A fitted model's guesses for possibly hypothetical materials (not simulated directly):

With ML-r²SCAN+rVV10 shifted to the HSE06 gap, we obtain for BeZn3Se4 in I-42m, tetragonal a n at 589 nm of 2.59.

Calculations on FeCo7Ca12O24 in P2, monoclinic with ML-r²SCAN+U shifted to the HSE06 gap yield a n at 589 nm of 2.25.

Calculations on PH3SN7 in P-1, triclinic with ML-r²SCAN+rVV10 shifted to the HSE06 gap yield a n at 589 nm of 1.82.

With ML-r²SCAN+rVV10 shifted to the HSE06 gap, we obtain for PuLiNaBr6 in P-31c, trigonal a n at 589 nm of 2.10.

With ML-r²SCAN+rVV10 shifted to the HSE06 gap, we obtain for TlNa2RbI4 in P2/m, monoclinic a n at 589 nm of 2.02.

Calculations on ZnTl2SiTe4 in I-42m, tetragonal with ML-r²SCAN+rVV10 shifted to the HSE06 gap yield a n at 589 nm of 4.09.

With ML-r²SCAN+rVV10 shifted to the HSE06 gap, we obtain for C12H11FN2O8 in C2/c a n at 589 nm of 1.70.

With ML-r²SCAN+U shifted to the HSE06 gap, we obtain for Mo2CoBaO8 in R-3, rhombohedral a n at 589 nm of 2.12.

Calculations on fergusonite NbPrO4 with ML-r²SCAN shifted to the HSE06 gap yield a n at 589 nm of 2.12.

With ML-r²SCAN shifted to the HSE06 gap, we obtain for SnZr3O7 in Immm, orthorhombic a n at 589 nm of 2.37.

Calculations on Ag3SiBr7 in Im-3, cubic with ML-r²SCAN shifted to the HSE06 gap yield a n at 589 nm of 2.14.

With ML-r²SCAN shifted to the HSE06 gap, we obtain for AgMgSbS3 in P2_1/m, monoclinic a n at 589 nm of 3.36.